Rough figures, taken from calculations and perturbed at random

crystal  system  functional  result
β-Ga2O3  nearest-neighbor pair of a zirconium atom occupying a gallium site and hafnium on the gallium site  approximate HSE06  charge-conserving binding energy for Hf_Ga(+1) + Zr_Ga(+1) → Hf_Ga–Zr_Ga(+2) -0.41 eV
baddeleyite-type HfO2  Sn on Hf's site next to interstitial O  approximate HSE06  charge-conserving binding energy for Sn_Hf(0) + O_i(0) → Sn_Hf–O_i(0) 0.04 eV